A machine-learned model estimated all of the following values to approximate the stated functional; they are not calculations or measurements. Some random noise has been added.

Our ML-predicted HSE06 estimate of the binding energy (drop in energy from two distant neutral defects to one neutral pair) for an interstitial Ti atom adjacent to C substituting for O in Si2N2O is 5.6 eV.
With ML-predicted HSE06, the binding energy (drop in energy from two distant neutral defects to one neutral pair) for a single Bi atom replacing La adjacent to one Cu atom in an interstitial position in hexagonal La2O3 is 1.2 eV.
The defect binding energy (pair and separate parts all uncharged, positive means bound) for the 1NN complex of one Na atom in an interstitial position with one Ca atom in place of a host Ga atom in GaAs, according to ML-predicted HSE06, is 1.53 eV.
Checked the ML-predicted HSE06 defect binding energy (pair and separate parts all uncharged, positive means bound) for a defect pair in wurtzite ZnO with As at a site normally held by O next to As at a site normally held by O and got 0.7 eV.
According to ML-predicted HSE06, the complex binding energy (sum of the two neutral formation energies minus that of the neutral pair) for WS2 (P63/mmc) with As occupying one S site sitting right next to a vacancy on the S sublattice equals 0.4 eV.
For a system consisting of C occupying one O site with one F atom in place of a host O atom as its nearest neighbour in BeO, the ML-predicted HSE06 binding energy (neutral pair relative to its separate neutral parts, positive if bound) is about 4.6 eV.
For the nearest-neighbour configuration of one Sc atom in an interstitial position and one Co atom in place of a host Hf atom in polar orthorhombic HfO2, the binding energy (drop in energy from two distant neutral defects to one neutral pair) at the ML-predicted HSE06 level of theory is 8.0 eV.
At the ML-predicted HSE06 level, the pair binding strength (energy by which the neutral pair lies below its separate neutral constituents) for the H-on-O substitution in the first coordination shell of an interstitial Nb atom in β-Ga2O3 is 0.55 eV.
The predicted neutral-state binding energy for the Li interstitial as a nearest neighbour of one Ni atom in an interstitial position in fluorite CeO2, using ML-predicted HSE06, is 1.0 eV.
The value we adopt for the ML-predicted HSE06 neutral-pair binding energy of anatase TiO2 with an interstitial Au atom sitting right next to W at a site normally held by Ti is -0.35 eV.
Using ML-predicted HSE06, we find that the neutral-pair binding energy for S at an interstitial site in the first coordination shell of an interstitial Fe atom in WSe2 (P63/mmc) is about 1.2 eV.
When the nearest-neighbour pair of a single Mo interstitial and an extra Ta atom between lattice sites in θ-Al2O3 is treated with ML-predicted HSE06, the binding energy (separated minus paired, all defects neutral) is about 2.13 eV.
The entry for a complex of a single W atom replacing In and F on the O sublattice at nearest-neighbour separation in crystalline InGaZnO4, with Ga and Zn ordered in rows records the ML-predicted HSE06 neutral binding energy (referenced to the two isolated neutral defects, positive if pairing is favoured) as -0.71 eV.
In this work, the binding energy (neutral pair relative to its separate neutral parts, positive if bound) for the Cr_i defect next to substitutional Si in diamond at the ML-predicted HSE06 level is about 0.9 eV.
With the ML-predicted HSE06 functional, the binding energy (cost of moving the two defects far apart, all species neutral) for GaN (P63mc) with Cr occupying one Ga site sitting right next to one Si atom in place of a host N atom works out to 1.43 eV.
